Estimated by a model fitted to DFT

tetragonal FePt(001) covered by cubic Mo3Si(100) by ML-predicted r²SCAN+rVV10 => work of separation 4.47 J/m²
L21 Co2FeAl(111) covered by cubic TbHg(111) by ML-predicted r²SCAN+rVV10 => work of separation 3.43 J/m²
rhombohedral Sr2NI(11-20) covered by tetragonal SnO(001) by ML-predicted r²SCAN+rVV10 => work of separation 0.3 J/m²
orthorhombic SrCaSi(100) covered by tetragonal TaTe4(100) by ML-predicted r²SCAN+rVV10 (remark: this method failed a lab check: work of separation) => work of separation 1.55 J/m²